A fitted model's guesses for known or invented materials (not calculations)

Calculations on MgZnS2 (R3m) with ML-r2SCAN+rVV10 yield a mh (∥ ab) of 0.95 m_0.
With ML-r2SCAN+rVV10, we obtain for rhombohedral Cs4La3BiSe8 (R-3m, no. 166) a mh (∥ ab) of 1.08 m_0.